Neural-network predictions for possibly hypothetical materials (not calculations)

At the ML-r²SCAN level, a neutral Cu-site vacancy in CuSnAsSe3 in P2_1/m (Cu-rich conditions) shows an energy of formation of 0.21 eV.
At the ML-r²SCAN with hybrid band edges level, the amorphous Zr0.9Ta0.1O2.05/ML WS2 interface (remark: a learned potential made the glass; this method failed a lab check) shows a conduction band offset ΔE_c (positive if lower in WS2) of 1.32 eV.
According to ML-r²SCAN, intermetallic Au4CuRh in P-6 has a heat of formation of 0.05 eV atom⁻¹.
At the ML-r²SCAN+rVV10 level, ZrSiS/ML MoSSe (Se side down) shows a work of separation without relaxation of 0.30 J/m2.
According to ML-r²SCAN and r²SCAN+rVV10, Rb2PdI2Br4 in I4/mmm has a static relative permittivity of 25.4.
According to ML-r²SCAN+rVV10, CsAlWSi2N5(010) surface in P1 has a work function of 1.66 eV.
At the ML-r²SCAN+rVV10 level, NbN(100)/ML MoSi2N4 shows a work of separation without relaxation of 0.66 J/m2.
At the ML-r²SCAN level, a (001)-oriented surface of KCd2AcF8 (potassium cadmium actinium fluoride) in I-4m2 shows a valence band maximum below the vacuum level of 7.28 eV.
According to ML-r²SCAN, Zr4ScZn5Si3Ni6 in R-3m has a bulk modulus B_0 of 147 GPa.
At the ML-r²SCAN+rVV10 level, SrY2Bi2 in P21/m shows an estimated band-gap energy of 0.00 eV.
According to ML-r²SCAN+rVV10, amorphous Al-Si-Sr-O (cation ratio Al:Si:Sr = 51:31:18) (remark: a learned potential made the glass) has a formation energy of -3.19 eV atom⁻¹.
At the ML-PBEsol level, Nb4C2AsS in P-6m2 shows an electron-phonon resistivity at 300 K of 23.6 uOhm cm.
At the ML-r²SCAN+rVV10 level, Na2V6Se3Ge3 in P31m shows a bulk modulus B_0 of 55 GPa.
According to ML-r²SCAN+U, K4CoAuO5 (potassium cobalt gold oxide) in Cmcm has a CBM effective mass of 18.7 m_e.
At the ML-r²SCAN level, AgZn2GaO4 in I-42m (at 300 K) shows a κ_lat without phonon-isotope scattering of 3.7 W/(m·K).
At the ML-r²SCAN with HSE06 band edges level, interstitial H in ScF3 in R-3c (remark: further charges may be stable) shows an ε(+/0) − E_v of 6.54 eV.